Learned estimates of DFT results for materials that may not exist (not first-principles results):

The (010) surface of BaW₂Ni₂O₉ (#36) (from the bulk band edges) was studied in ML-DFT-HSE06, where its E_vac − E_VBM equals 7.27 eV.
the junction between In₀.₉₃₇₅Al₀.₀₆₂₅As₀.₈₇₅Sb₀.₁₂₅ and In₀.₅₆₂₅Al₀.₄₃₇₅As₀.₅₆₂₅Sb₀.₄₃₇₅, (001) orientation, at the in-plane lattice constant of In₀.₅Al₀.₅As₀.₇₅Sb₀.₂₅ was studied in ML-HSE06 + SOC (remark: this method failed a lab check), where its valence-band offset (In₀.₉₃₇₅Al₀.₀₆₂₅As₀.₈₇₅Sb₀.₁₂₅ minus In₀.₅₆₂₅Al₀.₄₃₇₅As₀.₅₆₂₅Sb₀.₄₃₇₅) equals -0.05 eV.
amorphous barium silicon oxide (Si/(Ba+Si) = 0.3) was studied in ML-r²SCAN+rVV10 (remark: a learned potential made the glass), where its formation energy equals -3.15 eV/atom.
Diffusion of interstitial silver in AgInTe₂ (silver indium telluride) (#122) (ion charge: 1, path: the easiest) was studied in ML-r²SCAN+rVV10 on a learned potential's paths, where its diffusion barrier equals 0.17 eV.
NbCo₃In₂ (#123) was studied in ML-DFT-r2SCAN, where its free-carrier plasma frequency equals 2.83 eV.
the Au(001)/BaF₂(111) (fluorite structure) interface was studied in ML-r²SCAN+rVV10 (remark: this method failed a lab check), where its work of interfacial separation per unit area equals 0.46 J m⁻².
Within ML-DFT-HSE06, Zn3MoO6 (R3) is found to have a predicted band-gap energy of 3.26 eV.
The (001) surface of SrNb2MoO6 (Cmcm) was studied in ML-DFT-r2SCAN, where its E_vac − E_VBM equals 1.91 eV.
SnHf₂O₆ (#146) was studied in ML-r²SCAN+rVV10, where its heat of formation equals -3.14 eV/atom.
a Pt(111)/MgB₇(010) stack was studied in ML-r²SCAN+rVV10 with HSE06 band edges (remark: this method failed a lab check), where its barrier height ΦBn equals 1.37 eV.
tin in gold at 750 K was studied in ML-DFT-r2SCAN, where its Gibbs energy of GB segregation equals -0.32 eV.
Within ML-r²SCAN+rVV10, RbMg2(NH2)3 (Cmcm) is found to have an effective mass of a hole (m*h) of 1.90 m0.
Ba₂SnS₄ (#11) was studied in ML-r²SCAN+rVV10, where its conduction-band effective mass equals 0.62 m0.
Within ML-DFT-r2SCAN, zirconium dissolved at low concentration in Re (rhenium) (#194) is found to have an enthalpy of dissolution of the solute from its elemental form of 0.57 eV.
AgAs8O12(AsF6) (Pmmm) was studied in ML-DFT-HSE06, where its heat of formation equals -1.38 eV/atom.
Within ML-r²SCAN and r²SCAN+rVV10, NaH6TeO6F (R3) is found to have an electronic part of the relative permittivity (εel) of 2.53.
Within ML-DFT-r2SCAN, a neutral O vacancy in NaMn2O4 (Pnma) (O-rich) is found to have a defect formation energy of 2.98 eV.
amorphous zirconium aluminum tantalum oxide (Al/(Zr+Al+Ta) = 0.32, Ta/(Zr+Al+Ta) = 0.19) was studied in ML-r²SCAN+rVV10 (remark: a learned potential made the glass), where its E equals 133 GPa.
The (010) surface of Mg2HgSe3 (Cc) was studied in ML-RPBE, where its nitrogen adsorption energy calculated with the RPBE functional equals 2.05 eV.
Within ML-DFT-HSE06, MgIn₃₁Bi₁₆Si₁₆ (#5) is found to have a predicted band-gap energy of 0.00 eV.
Within ML-DFT-PBEsol, Y₉Ge₆Mo₁₀Pd₅Rh₁₂ (#35) is found to have a predicted band-gap energy of 0.00 eV.
IrLa deposited on a-SiO₂ was studied in ML-DFT-r2SCAN (remark: a learned potential made the glass; this method failed a lab check), where its effective work function equals 3.07 eV.
The (331) surface of Os₂WAs (#225) was studied in ML-DFT-r2SCAN, where its surface energy per unit area equals 0.78 J m⁻².
Within ML-r²SCAN+rVV10, Sb₁₅H₁₆INO (#2) is found to have a conduction-band effective mass of 0.67 m0.
Fe3In2 (Pmmm) was studied in ML-DFT-PBEsol, where its electron-phonon resistivity at 300 K equals 24.3 μΩ·cm.
Al0.0625Ga0.9375As/Al0.6875Ga0.3125P on InP(110) was studied in ML-HSE06 + SOC (remark: this method failed a lab check), where its conduction-band offset (Al₀.₆₈₇₅Ga₀.₃₁₂₅P minus Al₀.₀₆₂₅Ga₀.₉₃₇₅As) equals 0.28 eV.
Pd15Ti6Tc4S35 (Immm) was studied in ML-DFT-r2SCAN, where its heat of formation equals -0.77 eV/atom.
Within ML-r²SCAN with hybrid band edges, an a-Ge₀.₉Sc₀.₁O₁.₄₂N₀.₃₅/GaN gate stack (remark: a learned potential made the glass; this method failed a lab check) is found to have a conduction band offset (CBO, Ge₀.₉Sc₀.₁O₁.₄₂N₀.₃₅ relative to GaN) of 0.85 eV.
Within ML-DFT-r2SCAN, Y₃CuS (#62) is found to have a mean linear CTE at 300 K of 11.0 10⁻⁶/K.
Within ML-r²SCAN+rVV10, amorphous Sn45Ta41Zn9W5 oxide (remark: a learned potential made the glass) is found to have a formation energy of -2.34 eV/atom.
Within ML-DFT-HSE06, AgPbBr₃ (#161) is found to have a predicted band-gap energy of 3.41 eV.
V_Zr⁰ in Zr₃TiN₅ (#8) (Zr-rich regime) was studied in ML-DFT-r2SCAN, where its defect formation energy equals 4.18 eV.